Rough figures, taken from calculations and perturbed at random

zinc-blende BN, V_B-Si_B pair by approximate HSE06 (remark: v_B(-3) may not be converged) => association energy (energy cost of separating the pair) for Si_B⁺ + V_B³⁻ → (Si_B-V_B)²⁻ 2.82 eV
4H-SiC (P63mc), Mg_Si-Ge_Si pair by approximate HSE06 => association energy (energy cost of separating the pair) for Ge_Si⁰ + Mg_Si⁰ → (Ge_Si-Mg_Si)⁰ 0.14 eV
diamond (C), H_i by approximate HSE06 => trap level E_t − E_v (0/−) 4.86 eV
zinc-blende Si0.5Ge0.5, B_Si-B_Si pair, chemically ordered alloy by approximate HSE06 (remark: B_Si–B_Si(-2) can rearrange into a lower defect; B_Si(-1) can rearrange into a lower defect) => association energy (energy cost of separating the pair) for neutral defects -0.42 eV